Estimates, from a fitted model

Columns: ML-estimated elastic stiffness constant C44 [GPa]; ML-estimated mean atomic volume [Å³/atom]; ML-estimated energy of formation [eV/atom]
Fe23Pt54Si23 (iron platinum silicide) = 90 13.91 -0.54
Mo3Sb6.33Te0.67 = 69 22.3 -0.14